Estimates for ideal, clean interfaces

- P4/mbm Ta3B2(100) on Cmcm CaTi2O4(010): ML-predicted r2SCAN+rVV10 work of separation 3.24 J/m²